Approximate values from a learned model for possibly hypothetical materials (not first-principles results):

Calculations on Si₀.₂₈₁₂₅Ge₀.₇₁₈₇₅/Al₀.₃₁₂₅Ga₀.₆₈₇₅As₀.₇₅Sb₀.₂₅ on Si₀.₂₅Ge₀.₇₅(001) with ML-HSE06 + spin-orbit coupling (remark: this method failed a lab check) yield a conduction-band offset (second layer minus the first layer) of 0.22 eV. Calculations on the Bi(0001)/Y₂SiO₅(1̄11) interface with ML-r2SCAN+rVV10 with HSE06 band edges yield a φBn of 3.33 eV. With ML-r2SCAN, we obtain for orthorhombic Zn₇P₁₀(010) surface [Fdd2] a surface energy per unit area of 0.75 J m⁻². Calculations on migration of the nickel vacancy in trigonal Ni₃As₂S₈ [P3̄m1] (ion charge: 2, path: the easiest) with ML-r2SCAN+rVV10 on a learned potential's paths yield a migration barrier of 1.26 eV.